Estimates, from a fitted model

Columns: ML-estimated static dielectric constant; ML-estimated highest optical phonon frequency [cm⁻¹]; ML-estimated melting point T_m [K]; ML-estimated mean atomic volume [Å³]
Gd1 O4 Sb1, 13, 755, 2047, 13.1
LaP0.6As0.4, 30, 248, 2146, 28
Ca2 Cl2 Ni1 O2, 10, 611, 1464, 16.1
Br6 Fe1 K3, 6.9, 230, 732, 33
Cd2Cu2TeCl2O6, 9, 767, 1244, 15.3
Ba2 O8 W3, 17, 729, 1962, 13.7
Cr1 O12 Y6, 18, 763, 2143, 13.5
Bi3 Ca4 Er1 O10, 20, 682, 1512, 15.8
Ba1 Ca1 Cr2 O8, 9, 952, 1382, 14.8
MnCoF6, 6.0, 596, 902, 12.0
Gd2 Ge1 O7 Zn2, 14, 749, 1805, 12.7
SrSi2(BS4)2, 9, 773, 1136, 21
Ga0.08Mn0.92O2, 21, 767, 1638, 10.0
Ca5 Nb2 O15 Ta2, 34, 888, 2128, 12.6
Ba3 Ce1 Na2 O27 Re6, 11, 1021, 1066, 15.5
Eu1 Li1 Mo2 O8, 10, 946, 1380, 13.6
Bi1 Se3 Tl3, 42, 178, 698, 30
AgGaCl4O12, 5.9, 1164, 448, 15.0
LiTiBO4, 14, 1250, 1352, 10.0
Li2Sc2Bi2O7, 27, 672, 1421, 13.0
Ni1 O8 Ta2 Zr1, 26, 881, 2107, 11.4
Li2 O2 Pt1 (Immm), 12, 625, 1401, 10.6
Nd6Ga4Ni5Te3O26, 15, 761, 1641, 12.7
B3 Ba4 O10 Pr1, 12, 1286, 1754, 15.6
Br1 O1 Tb1, 13, 493, 1652, 20
Ba2Yb0.98Bi0.02NbCe0.018S6.036, 29, 410, 1752, 25
Ni1 O6 Pb1 Pr2, 20, 610, 1796, 13.0
Ho0.99Ce0.018Ba2Nd0.01NbO6.036, 40, 806, 2695, 15.0
OsBr2O, 17, 656, 780, 21
Zn0.29Mg0.71WO4, 13, 925, 1518, 11.0
B1 Ge1 Na1 O4, 6.3, 1062, 1366, 11.3
La1 Nb1 O6 Sr2, 33, 745, 2433, 14.8